Within ML-r2SCAN meta-GGA, Cu4Ni2PdAu [P4/mmm, tetragonal] is found to have a vibrational free energy (298 K) of -22 meV/atom.

Within ML-r2SCAN meta-GGA, dirubidium selenate [Pnma, orthorhombic] is found to have a vibrational free energy (298 K) of 2 meV/atom.

Within ML-r2SCAN+rVV10, KMgInBr6 [P-31c, trigonal] is found to have a vibrational free energy (298 K) of -56 meV/atom.

Within ML-r2SCAN meta-GGA, CuSn2GeMo9 [I4/mcm, tetragonal] is found to have a vibrational free energy (298 K) of -12 meV/atom.

Within ML-r2SCAN meta-GGA, CaAg2SnS4 [I222, orthorhombic] is found to have a vibrational free energy (298 K) of -37 meV/atom.

Within ML-r2SCAN meta-GGA, FeTa3O9 [C2/m, monoclinic] is found to have a vibrational free energy (298 K) of 42 meV/atom.

Within ML-r2SCAN+U, Ba2Pu3O9 [P21, monoclinic] is found to have a vibrational free energy (298 K) of 9 meV/atom.

ZrPd2P2 [P-3m1, trigonal] was studied in ML-r2SCAN meta-GGA, where its vibrational free energy (298 K) equals -16 meV/atom.

Mn4Al2SiRu2 [P-3] was studied in ML-r2SCAN meta-GGA, where its vibrational free energy (298 K) equals 3 meV/atom.

Within ML-r2SCAN+rVV10, BaNaScTe3 [Cmcm, orthorhombic] is found to have a vibrational free energy (298 K) of -56 meV/atom.

Ba2MnAg3P3F19 [P21/c, monoclinic] was studied in ML-r2SCAN+U, where its vibrational free energy (298 K) equals 11 meV/atom.

Within ML-r2SCAN meta-GGA, Sr2Al(CO3)F5 [P21/c] is found to have a vibrational free energy (298 K) of 46 meV/atom.